Calculated results with some random noise added

With approximate HSE06, we obtain for the In–H complex (In_Hf–H_i) in monoclinic hafnium oxide a (+/0) defect level above the top of the valence band of 0.25 eV.